Estimated by a model fitted to DFT

With ML-predicted HSE06, we obtain for interstitial Cr next to interstitial H in 3C-SiC in F-43m a binding energy of the complex (Cr<sub>i</sub><sup>0</sup> + H<sub>i</sub><sup>+</sup> ⇌ (Cr<sub>i</sub>–H<sub>i</sub>)<sup>+</sup>, energy released on pairing) of 1.77 eV.